Predictions of a model fitted to DFT for possibly hypothetical materials.

According to ML-HSE06 with spin–orbit coupling, the junction between Al0.5Ga0.5As0.75Sb0.25 and GaAs0.625Sb0.375, strained to InP (110) (remark: this method failed a lab check) has a conduction band offset (GaAs0.625Sb0.375 relative to Al0.5Ga0.5As0.75Sb0.25) of -0.4 eV. According to ML-HSE06 with spin–orbit coupling, In0.375Al0.5Ga0.125N/ZnO on InN(0001) (remark: this method failed a lab check) has a conduction band offset (ZnO relative to In0.375Al0.5Ga0.125N) of 0.0 eV. At the ML-HSE06 with spin–orbit coupling level, the junction between In0.5Ga0.5As and In0.75Ga0.25P, strained to InP (001) (remark: this method failed a lab check) shows a conduction band offset (In0.75Ga0.25P relative to In0.5Ga0.5As) of 0.3 eV. According to ML-HSE06 with spin–orbit coupling, In0.125Al0.75Ga0.125As/In0.1875Al0.375Ga0.4375As on In0.25Ga0.75As(001) (remark: this method failed a lab check) has a conduction band offset (In0.1875Al0.375Ga0.4375As relative to In0.125Al0.75Ga0.125As) of -0.2 eV. At the ML-HSE06 with spin–orbit coupling level, the junction between GaAs0.5625Sb0.4375 and InSb, strained to InP (001) (remark: this method failed a lab check) shows a conduction band offset (InSb relative to GaAs0.5625Sb0.4375) of 0.0 eV. According to ML-HSE06 with spin–orbit coupling, the junction between In0.75Al0.25As and In0.0625Ga0.9375Sb, strained to InP (001) (remark: this method failed a lab check) has a conduction band offset (In0.0625Ga0.9375Sb relative to In0.75Al0.25As) of 0.6 eV. According to ML-HSE06 with spin–orbit coupling, the junction between In0.125Al0.75Ga0.125N and GaN, strained to AlN (0001) (remark: this method failed a lab check) has a conduction band offset (GaN relative to In0.125Al0.75Ga0.125N) of -0.4 eV. According to ML-HSE06 with spin–orbit coupling, Si/Al0.9375Ga0.0625As on InP(001) (remark: this method failed a lab check) has a conduction band offset (Al0.9375Ga0.0625As relative to Si) of 0.7 eV.